Surrogate-model predictions for real and hypothetical materials (not simulated directly):

## glassy Al–P–Si–O (25.1 at.% Al, 6.9 at.% P, 4.4 at.% Si and 63.6 at.% O)
ML-r2SCAN with HSE06's shift results
remark: a learned potential made the glass; this method failed a lab check
predicted band gap energy by the Tauc method: 6.34 eV

## amorphous B46Si32Hf22 oxide
ML-r2SCAN with HSE06's shift results
remark: a learned potential made the glass; this method failed a lab check
predicted band gap energy by the Tauc method: 6.41 eV

## amorphous Si57Ti27P16 oxide
ML-r2SCAN with HSE06's shift results
remark: a learned potential made the glass; this method failed a lab check
predicted band gap energy by the Tauc method: 4.66 eV

## amorphous Ti51Ge25Cu24 oxide
ML-r2SCAN with HSE06's shift results
remark: a learned potential made the glass; this method failed a lab check
predicted band gap energy by the Tauc method: 3.98 eV

## glassy GeSbTeSe (atomic ratio Ge:Sb:Te:Se = 19:30:40:11)
ML-r2SCAN with HSE06's shift results
remark: a learned potential made the glass; this method failed a lab check
predicted band gap energy by the Tauc method: 0.56 eV

## glassy Zr–La–Si–O (19.4 at.% Zr, 8 at.% La, 7.3 at.% Si and 65.3 at.% O)
ML-r2SCAN with HSE06's shift results
remark: a learned potential made the glass; this method failed a lab check
predicted band gap energy by the Tauc method: 5.37 eV

## amorphous As26S42Te32
ML-r2SCAN with HSE06's shift results
remark: a learned potential made the glass; this method failed a lab check
predicted band gap energy by the Tauc method: 1.01 eV

## glassy GeSbSe (atomic ratio Ge:Sb:Se = 69:9:22)
ML-r2SCAN with HSE06's shift results
remark: a learned potential made the glass; this method failed a lab check
predicted band gap energy by the Tauc method: 0.38 eV

## glassy InZrSb (atomic ratio In:Zr:Sb = 27:10:63)
ML-r2SCAN with HSE06's shift results
remark: a learned potential made the glass; this method failed a lab check
predicted band gap energy by the Tauc method: 0.70 eV

## amorphous Ni59La41 oxide
ML-r2SCAN with HSE06's shift results
remark: a learned potential made the glass; this method failed a lab check
predicted band gap energy by the Tauc method: 4.02 eV

## glassy Pb–Hf–La–W–O (19 at.% Pb, 8.1 at.% Hf, 5.8 at.% La, 5.8 at.% W and 61.3 at.% O)
ML-r2SCAN with HSE06's shift results
remark: a learned potential made the glass; this method failed a lab check
predicted band gap energy by the Tauc method: 3.26 eV

## amorphous Fe61Si39 oxide
ML-r2SCAN with HSE06's shift results
remark: a learned potential made the glass; this method failed a lab check
predicted band gap energy by the Tauc method: 4.29 eV

## glassy Al–Si–Ba–O (24.5 at.% Al, 11.1 at.% Si, 2.7 at.% Ba and 61.7 at.% O)
ML-r2SCAN with HSE06's shift results
remark: a learned potential made the glass; this method failed a lab check
predicted band gap energy by the Tauc method: 6.08 eV

## amorphous Si93Mo7 oxynitride with 82% N
ML-r2SCAN with HSE06's shift results
remark: a learned potential made the glass; this method failed a lab check
predicted band gap energy by the Tauc method: 3.59 eV

## glassy Al–P–O (31.1 at.% Al, 6.4 at.% P and 62.5 at.% O)
ML-r2SCAN with HSE06's shift results
remark: a learned potential made the glass; this method failed a lab check
predicted band gap energy by the Tauc method: 6.08 eV

## glassy SnAsSe (atomic ratio Sn:As:Se = 30:12:58)
ML-r2SCAN with HSE06's shift results
remark: a learned potential made the glass; this method failed a lab check
predicted band gap energy by the Tauc method: 1.04 eV